Output of a DFT surrogate (not simulated directly).

Calculations on amorphous Al0.75Sr0.25O0.761N0.41 with an ML model of a learned potential yield a volumetric mass density of 3.4 g cm⁻³.
With ML-r²SCAN+rVV10 with HSE06 band edges, we obtain for AgMg(110)/rock salt-type NaF(001) an electron Schottky barrier of 2.5 eV.
With ML-r²SCAN, we obtain for rhombohedral Ac4 Al2 Ga1 O12 Sc1 (R-3, No. 148) a static dielectric constant of 28.
Calculations on ML MoSSe (S side down) contacted by Au(111) with ML-r²SCAN+rVV10 yield a work of adhesion W_adh for rigid separation of 0.6 J/m².
With ML-DD-RSH-CAM, we obtain for Nb on Sc's site in ScNbO4 (P2/c) (remark: further charges may be stable) an E(+1/0) - E_VBM of 4.9 eV.
Calculations on the (10-11) surface of Ba3Al2B6Te14 (P-3) (from the bulk band edges) with ML-r²SCAN yield an ionization potential of 5.4 eV.
With ML-r²SCAN, we obtain for tetragonal As1 Cr1 Zr1 (I4/mmm, No. 139) an estimated energy band gap of 0.0 eV.
With ML-HSE06, we obtain for tetragonal Co3 Cr1 F8 Sn1 (I4/mmm, No. 139) a high-frequency dielectric constant of 2.7.
Calculations on the a-SiO2/a-HfO2 heterostructure with a ternary oxide interlayer of 75 cation% Ce and 25 cation% W with ML-r²SCAN (remark: a learned potential made the glass; this method failed a lab check; the HfO2 is largely crystalline) yield a ΔVt of -0.49 V.
Calculations on oxygen-site chlorine in triclinic CaSi2O5 (in the growth that favours it most) with ML-r²SCAN with HSE06 band edges (remark: further charges may be stable) yield an energy of defect formation with the Fermi level at the gap centre of 2.4 eV.
Calculations on the interface of Si0.78125Ge0.1875Sn0.03125 with Ge0.375Si0.625 on a (001) Si0.5Ge0.5 substrate with ML-HSE06+SOC (remark: this method failed a lab check) yield a VBO (Si0.78125Ge0.1875Sn0.03125 relative to Si0.625Ge0.375) of -0.1 eV.
With an ML model of a dielectric-dependent hybrid+SOC, we obtain for the interface of NaSbO3 with KTaO3 on a (001) LSAT substrate (remark: this method failed a lab check) a CBO (KTaO3 relative to NaSbO3) of 0.9 eV.
With ML-r²SCAN+rVV10, we obtain for tetragonal Ag15 S20 Ta2 V3 (P4/m, No. 83) an estimated energy band gap of 0.8 eV.
With ML-r²SCAN, we obtain for crystalline MoTc/a-ZrO2, with 7 O/nm² at the interface (remark: a learned potential made the glass; this method failed a lab check) an effective workfunction Φ_eff of 4.6 eV.
With ML-r²SCAN, we obtain for orthorhombic La4 S3 V1 (Pmm2, No. 25) a plasma frequency ωp of 2.0 eV.
Calculations on amorphous Bi53Co25N22 (2.098 g/cc) with ML-r²SCAN (remark: a learned potential made the glass) yield a static dielectric constant ε0 of 24.